README: all listed values are machine-learned estimates of what the stated method would give and should not be cited as calculations or measurements. Some random noise has been added.

The estimated r2SCAN functional places the segregation energy (dopant energy at the best interface site minus that inside the semiconductor) for an interstitial cobalt atom at the boundary between SiGe (001) and a film of Al (remark: an idealized interface) at -2.4 eV.
When one gallium atom in place of a host Si atom located at the Si (001)/NbS boundary (remark: an idealized interface) is treated with estimated r2SCAN, the best-site segregation energy (interface minus semiconductor interior) is -1.92 eV.
For the segregation energy per atom (most stable interface position minus a position inside the semiconductor) for one tantalum atom in an interstitial position at the Si (001) face beneath a layer of Zr2Ag (remark: an idealized interface), the estimated r2SCAN value is -3.0 eV.
The bulk-to-interface transfer energy (dopant energy at the best interface site minus that in the semiconductor) that estimated r2SCAN assigns to substitutional magnesium on the Si site placed at the amorphous Ta0.8Zr0.2O2.4-on-SiGe3 (001) interface (remark: an idealized interface; a learned potential made the glass) is -2.1 eV.
With exchange and correlation described by estimated r2SCAN, the segregation energy (best interface site versus semiconductor bulk, negative values favour pile-up) for substitutional bismuth at the interface of Ge (001) with an overlayer of Er3Si5 (remark: an idealized interface) is -1.83 eV.
Question: For selenium at a site normally held by Si at the buried interface of Pd3B (relaxed from COD 1511295)-covered Si (001) (remark: an idealized interface), what is the dopant segregation energy in estimated r2SCAN? Answer: -2.4 eV.
Result for the fluorine interstitial at the interface of PtGe on Si (111) (remark: an idealized interface), estimated r2SCAN level, best-site segregation energy: about -0.9 eV.
Within the estimated r2SCAN approximation, the interfacial segregation energy for a single chlorine interstitial at an interface site in the Sr (fcc)/Ge (001) stack (remark: an idealized interface) takes the value about -6.54 eV.
System: the C_Si substitutional defect at the buried interface of NbGe2-covered Si (001) (remark: an idealized interface); functional: estimated r2SCAN; best-site segregation energy: -0.35 eV.
The estimated r2SCAN value of the segregation energy (negative when the best interface site is more stable than a site inside the semiconductor) for an extra hafnium atom between lattice sites at the interface between Ti3Pt5 and Si (110) (remark: an idealized interface) is -3.08 eV.
Applied to aluminum substituting for Si at the interface of Si (111) with an overlayer of Pd5In3 (remark: an idealized interface), estimated r2SCAN gives the dopant segregation energy (positive if the dopant prefers the semiconductor interior to every interface site) as -1.9 eV.
Estimated r2SCAN energy of segregation (dopant at the optimal interface site minus dopant in the semiconductor) for substitutional nitrogen on the Ge site at the plane of contact between TiGe2 and Ge (111) (remark: an idealized interface): about -3.4 eV.
When the tin-on-Si substitution sitting between the Ir2Si film and the SiGe (001) surface (remark: an idealized interface) is treated with estimated r2SCAN, the interfacial dopant segregation energy is -0.34 eV.
With the estimated r2SCAN functional, the segregation energy (dopant energy at the best interface site minus that inside the semiconductor) for the ScGe/Si (110) heterointerface hosting interstitial hafnium (remark: an idealized interface) works out to -2.62 eV.
The entry for the Sb_Si substitutional defect at the interface between ErSb and SiGe (110) (remark: an idealized interface) records the estimated r2SCAN segregation energy (negative when the best interface site is more stable than a site inside the semiconductor) as about -2.1 eV.
The interfacial dopant segregation energy that estimated r2SCAN assigns to one sulfur atom in an interstitial position at the boundary between Si (110) and a film of IrSi (remark: an idealized interface) is -1.83 eV.
